melt-quenched amorphous Si$_{22.8}$Ga$_{14}$O$_{56.2}$N$_{6.9}$ by ML-r²SCAN with HSE06's shift (remark: a learned potential made the glass; this method failed a lab check) => estimated Tauc gap 4.69 eV
melt-quenched amorphous Si$_{38.3}$Ba$_{3.8}$O$_{13.3}$N$_{44.6}$ by ML-r²SCAN with HSE06's shift (remark: a learned potential made the glass; this method failed a lab check) => estimated Tauc gap 4.57 eV
melt-quenched amorphous Si$_{13.6}$B$_{13.3}$Ge$_{7.2}$Al$_{1.8}$O$_{64.2}$ by ML-r²SCAN with HSE06's shift (remark: a learned potential made the glass; this method failed a lab check) => estimated Tauc gap 6.20 eV
melt-quenched amorphous Zr$_{18.2}$Ge$_{12}$Na$_{6.2}$O$_{63.6}$ by ML-r²SCAN with HSE06's shift (remark: a learned potential made the glass; this method failed a lab check) => estimated Tauc gap 5.22 eV
amorphous 27.4Ta$_2$O$_5$–48.4TeO$_2$–24.2SiO$_2$ (mol%) by ML-r²SCAN with HSE06's shift (remark: a learned potential made the glass; this method failed a lab check) => estimated Tauc gap 4.12 eV
amorphous Ge6Se75Te19 by ML-r²SCAN with HSE06's shift (remark: a learned potential made the glass; this method failed a lab check) => estimated Tauc gap 1.10 eV
melt-quenched amorphous Zr$_{17}$Ti$_{12.1}$Nb$_{3.6}$O$_{67.3}$ by ML-r²SCAN with HSE06's shift (remark: a learned potential made the glass; this method failed a lab check) => estimated Tauc gap 4.24 eV
melt-quenched amorphous Al$_{37.6}$B$_{5.6}$O$_{40.9}$N$_{15.9}$ by ML-r²SCAN with HSE06's shift (remark: a learned potential made the glass; this method failed a lab check) => estimated Tauc gap 4.92 eV